compound, theory, remark, electron barrier [eV]
K on c-BN(001), ML-r²SCAN with HSE06 band edges, this method failed a lab check, 2.54
AlGaAs2(110) with a Zr2Rh overlayer, ML-r²SCAN with HSE06 band edges, this method failed a lab check, 0.70
SiGe(110) with a HfSi2 overlayer, ML-r²SCAN with HSE06 band edges, this method failed a lab check, 0.67
Ge(111) with a HfGa3 overlayer, ML-r²SCAN with HSE06 band edges, this method failed a lab check, 0.56
ZnSe(110) with a W2B overlayer, ML-r²SCAN with HSE06 band edges, this method failed a lab check, 0.67
ZnTe(001) with a NbAl3 overlayer, ML-r²SCAN with HSE06 band edges, this method failed a lab check, 1.01
Ge(111) with a Ni3B overlayer, ML-r²SCAN with HSE06 band edges, this method failed a lab check, 0.62
AlAs(001) with a V2H overlayer, ML-r²SCAN with HSE06 band edges, this method failed a lab check, 0.83
ScAl3 on 3C-SiC(001), ML-r²SCAN with HSE06 band edges, this method failed a lab check, 0.35
AlGaAs2(001) with an IrTe2 overlayer, ML-r²SCAN with HSE06 band edges, this method failed a lab check, 1.11
CdS(000-1) with a Zr2Cu overlayer, ML-r²SCAN with HSE06 band edges, this method failed a lab check, 0.16
AlGaN2(000-1) with a HfGa3 overlayer, ML-r²SCAN with HSE06 band edges, this method failed a lab check, 1.67
α-Ga2O3(11-20) with a Ta2B overlayer, ML-r²SCAN with HSE06 band edges, this method failed a lab check, 0.25
SiGe(001) with a VPt2 overlayer, ML-r²SCAN with HSE06 band edges, this method failed a lab check, 0.82
NbC on InP(001), ML-r²SCAN with HSE06 band edges, this method failed a lab check, 0.20
"Si(110) with a ScNi overlayer, with Ga segregation", ML-r²SCAN with HSE06 band edges, this method failed a lab check, 0.38